Machine-learning estimates, not calculations

Q: What does surrogate HSE06 give for the Cl_O-F_i pair in bixbyite Y2O3?
A: The binding energy (attraction positive) for Cl_O(0) + F_i(-1) → Cl_O–F_i(-1) is 0.49 eV.

Task: estimate the surrogate HSE06 result for lanthanum in place of one hafnium atom paired with a magnesium atom occupying a hafnium site in HfSiO4 (I41/amd).
Answer: energy lowering upon pairing, La_Hf(-1) + Mg_Hf(-2) → La_Hf–Mg_Hf(-3) -0.52 eV

Q: What does ML-predicted r2SCAN give for Mn_int^0 in Ge (Fd-3m) (diamond-cubic)?
A: The migration enthalpy is 0.32 eV.

Q: What does surrogate HSE06 give for interstitial Cr with charge +2 in wurtzite ZnO?
A: The diffusion barrier is 0.89 eV.

Task: estimate the ML-HSE06 result for a Co atom at an interstitial site next to an extra, interstitial Fe atom in diamond cubic Si (Fd-3m) (remark: shallow levels aren't counted).
Answer: (+1/0) level measured from the valence band maximum 1.02 eV

Task: estimate the ML-predicted HSE06 result for mobile interstitial W in charge state +3 in HfO2 (Pca21) (polar orthorhombic).
Answer: migration barrier 3.19 eV

Q: What does estimated HSE06 give for a nearest-neighbor pair of an O atom occupying a P site and Be at an In site in zinc-blende InP?
A: The binding energy (Fermi level at the conduction band's bottom) is 0.5 eV.

Task: estimate the ML-predicted HSE06 result for the Ga_Al-Mo_Al complex in alpha-Al2O3 (R-3c) (remark: shallow levels aren't counted).
Answer: distance of the +3/+2 level below the conduction band 6.49 eV

Q: What does ML-estimated HSE06 give for one Hf atom in place of a host Ga atom in the first coordination shell of Si substituting for Ga in zinc-blende GaAs?
A: The binding energy for Hf_Ga(+1) + Si_Ga(+1) → Hf_Ga–Si_Ga(+2) is -0.27 eV.

Task: estimate the ML-estimated HSE06 result for the nearest-neighbour pair of Si occupying one Ga site and Ta substituting for In in InGaZnO4 (P2/m) (an ordered alloy).
Answer: binding energy (positive if they attract) (Si_Ga(+1) + Ta_In(+2) → Si_Ga–Ta_In(+3)) -0.41 eV

Task: estimate the ML-predicted HSE06 result for Mg on Si's site next to interstitial O in α-quartz SiO2 (P3221).
Answer: binding energy evaluated at the valence band's top 2.57 eV

Q: What does ML-estimated HSE06 give for the Co interstitial with charge +2 in β-Ga2O3?
A: The rate-limiting migration barrier is 0.33 eV.